Learned estimates of DFT results for real and hypothetical materials (not calculations).

| Compound | Functional | E$_v$(film) - E$_v$(substrate) [eV] |
|---|---|---|
| F-43m BeS(110) on P63/mmc MoSe2(0001) | ML-r2SCAN+rVV10 with HSE06 band edges | -1.79 |
| Ba$_3$V$_2$O$_8$(01$\bar{1}$2) [R$\bar{3}$m]/Rb$_2$S$_3$(100) [Cmc2$_1$] stack | ML-r2SCAN+rVV10 with HSE06 band edges | -2.39 |